ML estimates for possibly hypothetical materials

ZrC (100)–1L MoSi2N4 interface; ML-r2SCAN+rVV10; ideal work of separation (unrelaxed) 0.4 J m-2
TaN (110)–1L PdS2 interface; ML-r2SCAN+rVV10; ideal work of separation (unrelaxed) 4.8 J m-2